# Estimates from a network trained on simulations (not simulated directly)

Task: estimate the ML-r2SCAN result for LaMoO4Br [C2/m, monoclinic].
Answer: polaron-renormalized electron effective mass 4.3 m₀

Q: What does ML-r2SCAN give for LiMn3O6 [I41/amd, tetragonal]?
A: The polaron-renormalized electron effective mass is 1.73 m₀.

Q: What does ML-r2SCAN give for Ca2Y2O5 [Pnma]?
A: The polaron-renormalized electron effective mass is 0.98 m₀.

Q: What does ML-r2SCAN give for Ba4CaMgBi2O12 [P2/c, monoclinic]?
A: The polaron-renormalized electron effective mass is 0.88 m₀.

Task: estimate the ML-r2SCAN result for YSeF [P63/mmc, hexagonal].
Answer: polaron-renormalized electron effective mass 0.69 m₀

Task: estimate the ML-r2SCAN result for BaSbF5 [Pbcm, orthorhombic].
Answer: polaron-renormalized electron effective mass 2.52 m₀

Q: What does ML-r2SCAN+rVV10 and r2SCAN give for As7S10 [R32, rhombohedral]?
A: The polaron-renormalized electron effective mass is 2.16 m₀.

Q: What does ML-r2SCAN+rVV10 and r2SCAN give for MgZn7Te8 [F-43m]?
A: The polaron-renormalized electron effective mass is 0.122 m₀.

Q: What does ML-r2SCAN+rVV10 and r2SCAN give for ZnGa2Te3S [P1]?
A: The polaron-renormalized electron effective mass is 0.266 m₀.

Task: estimate the ML-r2SCAN result for Hf3WN6 [Cmc21, orthorhombic].
Answer: polaron-renormalized electron effective mass 1.43 m₀

Q: What does ML-r2SCAN give for Li3Er3BeCdSe8 [R-3m, rhombohedral]?
A: The polaron-renormalized electron effective mass is 0.62 m₀.

Task: estimate the ML-r2SCAN result for K3ClO4 [Pnma].
Answer: polaron-renormalized electron effective mass 2.58 m₀

Task: estimate the ML-r2SCAN result for La6C3Se2N6O4 [R3, rhombohedral].
Answer: polaron-renormalized electron effective mass 4.8 m₀

Q: What does ML-r2SCAN give for AgHTeO4 [P1, triclinic]?
A: The polaron-renormalized electron effective mass is 0.99 m₀.

Q: What does ML-r2SCAN give for Sc2Ag2SeS3 [Cm, monoclinic]?
A: The polaron-renormalized electron effective mass is 0.90 m₀.

Task: estimate the ML-r2SCAN+rVV10 and r2SCAN result for HgInGaTe3S [P1].
Answer: polaron-renormalized electron effective mass 0.146 m₀

Task: estimate the ML-r2SCAN result for Ag2CdGeS4 [I-42m, tetragonal].
Answer: polaron-renormalized electron effective mass 0.165 m₀

Q: What does ML-r2SCAN give for KTlP4O12 [P21]?
A: The polaron-renormalized electron effective mass is 2.18 m₀.

Q: What does ML-r2SCAN+rVV10 and r2SCAN give for Ag2HgSiS4 [I-42m, tetragonal]?
A: The polaron-renormalized electron effective mass is 0.201 m₀.

Q: What does ML-r2SCAN+rVV10 and r2SCAN give for K2AuSb [Cmcm, orthorhombic]?
A: The polaron-renormalized electron effective mass is 0.42 m₀.

Q: What does ML-r2SCAN+rVV10 and r2SCAN give for Re6TeSI14 [P3m1, trigonal]?
A: The polaron-renormalized electron effective mass is 1.76 m₀.

Q: What does ML-r2SCAN+rVV10 and r2SCAN give for AgGaSe2 [I-42d]?
A: The polaron-renormalized electron effective mass is 0.096 m₀.

Task: estimate the ML-r2SCAN+rVV10 and r2SCAN result for Cs4Zn3Ag4As4P2 [P1, triclinic].
Answer: polaron-renormalized electron effective mass 0.51 m₀

Task: estimate the ML-r2SCAN+rVV10 and r2SCAN result for Cd4OSe2S [I-42m].
Answer: polaron-renormalized electron effective mass 0.106 m₀

Task: estimate the ML-r2SCAN result for LaAl2BO6 [P2221, orthorhombic].
Answer: polaron-renormalized electron effective mass 8.5 m₀

Task: estimate the ML-r2SCAN result for Mg2HfSn(SO4)6 [R3, rhombohedral].
Answer: polaron-renormalized electron effective mass 2.86 m₀

Q: What does ML-r2SCAN give for CuAl3P2Sb2 [P-4m2, tetragonal]?
A: The polaron-renormalized electron effective mass is 0.367 m₀.

Task: estimate the ML-r2SCAN+rVV10 and r2SCAN result for K(H2)(SH) [Pmc21].
Answer: polaron-renormalized electron effective mass 1.55 m₀

Task: estimate the ML-r2SCAN result for Cd3(GaO3)2 [Pnnm, orthorhombic].
Answer: polaron-renormalized electron effective mass 0.245 m₀

Task: estimate the ML-r2SCAN result for V2W3O14 [R-3m, rhombohedral].
Answer: polaron-renormalized electron effective mass 1.64 m₀

Q: What does ML-r2SCAN give for Ba3Er2O5Se [P4/mmm, tetragonal]?
A: The polaron-renormalized electron effective mass is 0.83 m₀.

Task: estimate the ML-r2SCAN result for NaSc5Se8 [F-43m, cubic].
Answer: polaron-renormalized electron effective mass 1.12 m₀